Compound & Space group & Theory & Result \\
\hline
ScMoIn6 & Cmmm & ML-DFT-r2SCAN & spectral reflectance R(λ) at 650 nm 56.6 % \\
tetragonal CuRh$_3$Ag$_2$ & I4/mmm & ML-DFT-r2SCAN & bulk modulus B 170 GPa \\